Neural-network predictions for possibly hypothetical materials

Ba4HfTi3O12 (space group R-3m) by ML-DFT-r2SCAN -> m<sub>h</sub> 2.49 mₑ
CaAgCuF6 (space group P-1) by ML-r2SCAN+U -> m<sub>h</sub> 8.0 mₑ
BaSrIn2I2O12 (space group P-1) by ML-DFT-r2SCAN -> m<sub>h</sub> 8.1 mₑ
SrBiO<sub>2</sub>At (space group P2<sub>1</sub>, No. 4) by ML-DFT-r2SCAN -> m<sub>h</sub> 1.61 mₑ
BaCe2ZnO5 (space group Pnma) by ML-DFT-r2SCAN -> m<sub>h</sub> 39 mₑ
Sr3MgTi2O8 (space group C2/c) by ML-DFT-r2SCAN -> m<sub>h</sub> 4.5 mₑ
Cs4InBr5 (space group I4) by ML-r2SCAN+rVV10 -> m<sub>h</sub> 1.73 mₑ
AgMoO<sub>2</sub>(SbO<sub>4</sub>) (space group P2<sub>1</sub>2<sub>1</sub>2<sub>1</sub>, No. 19) by ML-DFT-r2SCAN -> m<sub>h</sub> 8.5 mₑ
GaMo4Te4S4 (space group F-43m) by ML-r2SCAN+rVV10 -> m<sub>h</sub> 4.8 mₑ
C9H9ClN2Te4 (space group P-1) by ML-r2SCAN+rVV10 -> m<sub>h</sub> 2.18 mₑ
Gd15BiO24 (space group R3) by ML-DFT-r2SCAN -> m<sub>h</sub> 7.5 mₑ
GaN<sub>2</sub> (space group P2<sub>1</sub>/c, No. 14) by ML-DFT-r2SCAN -> m<sub>h</sub> 1.38 mₑ
CsMgPdF<sub>6</sub> (space group Imma, No. 74) by ML-DFT-r2SCAN -> m<sub>h</sub> 3.6 mₑ
CoBr2·4H2O (space group P21/c) by ML-r2SCAN+U+rVV10 -> m<sub>h</sub> 6.0 mₑ
Re<sub>2</sub>O<sub>5</sub>(SeO<sub>4</sub>)<sub>2</sub> (space group Pba2, No. 32) by ML-r2SCAN+rVV10 -> m<sub>h</sub> 11.5 mₑ
Li2Si12Ge3N12 (space group I41/acd) by ML-DFT-r2SCAN -> m<sub>h</sub> 1.12 mₑ
Li<sub>2</sub>VS<sub>2</sub> (space group P-3m1, No. 164) by ML-r2SCAN+rVV10 -> m<sub>h</sub> 6.5 mₑ
CuCrP<sub>2</sub>Se<sub>6</sub> (space group C2, No. 5) by ML-DFT-r2SCAN -> m<sub>h</sub> 1.37 mₑ
Hf3Be3Ni3Te4S8 (space group P213) by ML-r2SCAN+rVV10 -> m<sub>h</sub> 1.92 mₑ
C17H18V4 (space group Cc) by ML-r2SCAN+rVV10 -> m<sub>h</sub> 17.2 mₑ
C<sub>12</sub>H<sub>13</sub>Br<sub>2</sub>N<sub>3</sub>Pd (space group P-1, No. 2) by ML-r2SCAN+rVV10 -> m<sub>h</sub> 10.6 mₑ
ZnAl<sub>2</sub>As<sub>2</sub>S (space group Cmc2<sub>1</sub>, No. 36), carriers: holes by ML-HSE06 with spin-orbit coupling where it matters, averaged at 300 K, over all directions -> average hole effective mass (HSE06) 0.61 mₑ
C<sub>15</sub>H<sub>14</sub>ClN (space group Cc, No. 9) by ML-r2SCAN+rVV10 -> m<sub>h</sub> 9.5 mₑ
MnTi3Cl8 (space group P-3m1) by ML-r2SCAN+U+rVV10 -> m<sub>h</sub> 11.2 mₑ